Surrogate-model predictions

ML-r2SCAN+rVV10 predicts that tetragonal TiAl3 (001) deposited on monoclinic In2Ge2O7 (110) (remark: this method failed a lab check: work of separation) has an interface separation energy of 2.63 J/m^2.
ML-r2SCAN+rVV10 predicts that R-3m Pt3Te4(0001) on P6322 Ni3N(0001) has an interface separation energy of 2.12 J/m^2.
ML-r2SCAN+rVV10 gives tetragonal Ti2N (110) deposited on antifluorite Na2Te (111) (remark: this method failed a lab check: work of separation) an interface separation energy of 0.91 J/m^2.
ML-r2SCAN+rVV10 gives Pa-3 PdAs2(100) on R-3m Y2C(0001) an interface separation energy of 2.99 J/m^2.
ML-r2SCAN+rVV10 predicts that cubic Laves phase ZrW2 (110) deposited on hexagonal NbSe2 (0001) has an interface separation energy of 2.57 J/m^2.
ML-r2SCAN+rVV10 gives hexagonal Sm (0001) deposited on MoSi2-type OsAl2 (101) (remark: this method failed a lab check: work of separation) an interface separation energy of 3.22 J/m^2.
ML-r2SCAN+rVV10 gives P63/mmc Ti(10-10) on P6/mmm NdGa2(10-12) an interface separation energy of 3.2 J/m^2.
ML-r2SCAN+rVV10 predicts that tetragonal NbP (001) deposited on tetragonal ZnGa2S4 (100) (remark: this method failed a lab check: work of separation) has an interface separation energy of 2.02 J/m^2.